Machine-learning estimates, not calculations

rhombohedral Sb (0001) on an orthorhombic Y₄C₅ (110) substrate by ML-predicted r²SCAN+rVV10 => work of separation 1 J/m²
antiperovskite Ti₃AlN (111) on a hexagonal Pt₂B (0001) substrate by ML-predicted r²SCAN+rVV10 => work of separation 5.3 J/m²